Estimates, from a fitted model

Each compound, then its ML-estimated C12 [GPa]
Ag₄HgTeSe₆ is 32.7
AlGd is 35.5
CsPb2 is 13.5
Mn₂CuO₈ is 18.1
Rb₂AgBiF₆ is 33.9
Rb3OF is 10.8
Fe0.25Co0.75Sn is 90
Tl15Sb3MoO17 is 26.1